Surrogate-model predictions for materials that may not exist (not first-principles results):

[ML-r²SCAN] Al1 Rh1 Ti1 in P-62m, No. 189: volume = 15.0 Å³ per atom
[ML-r²SCAN+rVV10] Y6Ga2S3Se in C2/m: absorptive part ε2 of the complex permittivity for 633 nm light = 10.2
[ML-r²SCAN and HSE06] Gd3NiGaS7 in P63: maximum energy harvesting figure of merit = 1.46 GPa
[ML-GGA-PBEsol] Al2 Co1 P1 in Fm-3m, No. 225: volume = 13.5 Å³ per atom